Surrogate-model predictions

Formula, Space group, System, Method, Remark, Result
Ga1 In1 O4 Zn1, P2/m, "vacancy–phosphorus defect pair (V_O–P_In), an ordered alloy", surrogate HSE, shallow levels aren't counted, transition level below conduction band (+4/+2) 0.86 eV
HfZrO4, Pc, "vacancy of Hf next to interstitial Co, an ordered alloy", surrogate HSE, -, binding energy (positive if they attract) (v_Hf(0) + Co_i(+2) → v_Hf–Co_i(+2)) 3.18 eV
4H-SiC, -, vacancy–rhenium defect pair (V_C–Re_C), ML-HSE, -, binding energy (positive if they attract) (Re_C(+3) + v_C(+2) → Re_C–v_C(+5)) -1.37 eV
Si2 Ti1, Fddd, "migration of the S_Ti–V_Ti pair, C54", surrogate r²SCAN, -, migration barrier 3.97 eV
monoclinic ZrO2, P21/c, lithium–barium defect pair (Li_i–Ba_Zr), ML-predicted HSE, -, binding energy (positive if they attract) (Ba_Zr(-2) + Li_i(+1) → Ba_Zr–Li_i(-1)) 0.64 eV
cubic BAs, F-43m, hydrogen–rhenium defect pair (H_i–Re_B), ML-predicted HSE, -, binding energy (positive if they attract) (Re_B(+1) + H_i(-1) → Re_B–H_i(0)) 1.39 eV
zinc blende GaAs, F-43m, carbon–cadmium defect pair (C_i–Cd_Ga), estimated HSE, -, binding energy (positive if they attract) (Fermi level at the valence band's top) 0.99 eV
monoclinic HfO2, -, interstitial vanadium atom next to a substitutional tin impurity at the hafnium site, ML-estimated HSE, -, binding energy (positive if they attract) (between neutral defects) 0.51 eV
sapphire (Al2O3), -, silicon–silicon defect pair (Si_Al–Si_Al), ML-estimated HSE, -, binding energy (positive if they attract) (Si_Al(-1) + Si_Al(+1) → Si_Al–Si_Al(0)) 1.1 eV
B4 ZnO, -, zinc–cobalt defect pair (Zn_i–Co_i), ML-HSE, -, binding energy (positive if they attract) (Fermi level at mid-gap) -0.82 eV
hexagonal La2O3, -, germanium–gallium defect pair (Ge_La–Ga_La), ML-HSE, -, binding energy (positive if they attract) (Ga_La(+1) + Ge_La(+1) → Ga_La–Ge_La(+2)) 0.33 eV
β-Si3N4, -, vacancy–yttrium defect pair (V_N–Y_Si), ML-estimated HSE, shallow levels aren't counted, transition level above valence band (0/-1) 3.33 eV